Estimated by a model fitted to DFT

According to ML-predicted HSE06, the 1NN complex of substitutional Ge on the Si site with S at a site normally held by C in beta-SiC has a binding energy for all-neutral constituents of -0.09 eV.